Ni2Si–4H-SiC(000-1) interface by ML-r2SCAN with HSE06 band edges (remark: this method failed a lab check) => Schottky barrier to the conduction band 1.27 eV
Nb3Ir–In2AsP(001) interface by ML-r2SCAN with HSE06 band edges (remark: this method failed a lab check) => Schottky barrier to the conduction band -0.02 eV
Ti3Pd5–c-BN(001) interface by ML-r2SCAN with HSE06 band edges (remark: this method failed a lab check) => Schottky barrier to the conduction band 3.15 eV
VRh3–3C-SiC(001) interface by ML-r2SCAN with HSE06 band edges (remark: this method failed a lab check) => Schottky barrier to the conduction band 0.75 eV
HfZn2–c-BN(001) interface by ML-r2SCAN with HSE06 band edges (remark: this method failed a lab check) => Schottky barrier to the conduction band 3.10 eV
PtIn2–6H-SiC(0001) interface by ML-r2SCAN with HSE06 band edges (remark: this method failed a lab check) => Schottky barrier to the conduction band 1.30 eV
ScAu–AlGaN2(10-10) interface by ML-r2SCAN with HSE06 band edges (remark: this method failed a lab check) => Schottky barrier to the conduction band 1.52 eV
Ru2P–Si(110) interface, with interfacial Cl by ML-r2SCAN with HSE06 band edges (remark: this method failed a lab check) => Schottky barrier to the conduction band 0.42 eV
NiSb2–Si(001) interface by ML-r2SCAN with HSE06 band edges (remark: this method failed a lab check) => Schottky barrier to the conduction band 0.62 eV
TaRu–GaN(000-1) interface by ML-r2SCAN with HSE06 band edges (remark: this method failed a lab check) => Schottky barrier to the conduction band 0.66 eV
PdGa–H-terminated diamond(110) interface by ML-r2SCAN with HSE06 band edges (remark: this method failed a lab check) => Schottky barrier to the conduction band 4.91 eV
Zr2Rh–α-Ga2O3(0001) interface by ML-r2SCAN with HSE06 band edges (remark: this method failed a lab check) => Schottky barrier to the conduction band 0.02 eV
LaZn on O-terminated diamond(111) by ML-r2SCAN with HSE06 band edges (remark: this method failed a lab check) => Schottky barrier to the conduction band 4.35 eV
Mo3Ga on H-terminated diamond(111) by ML-r2SCAN with HSE06 band edges (remark: this method failed a lab check) => Schottky barrier to the conduction band 4.79 eV
Hf5Si3 on Si(111), with segregated Ga by ML-r2SCAN with HSE06 band edges (remark: this method failed a lab check) => Schottky barrier to the conduction band 0.49 eV
V2C–InP(001) interface by ML-r2SCAN with HSE06 band edges (remark: this method failed a lab check) => Schottky barrier to the conduction band 0.33 eV